Surrogate-model predictions

[ML-HSE06 hybrid DFT] alpha-stannous oxide [P4/nmm], La_{Sn}-Si_{Sn} pair: E_bind (isolated defects minus complex) for La_{Sn}^• + Si_{Sn}^× → (La_{Sn}-Si_{Sn})^• = 0.3 eV
[ML-estimated HSE06 hybrid DFT] wurtzite gallium(III) nitride, C_{N}-Mn_{i} pair: E_bind (isolated defects minus complex) for neutral pair from neutral constituents = 2.67 eV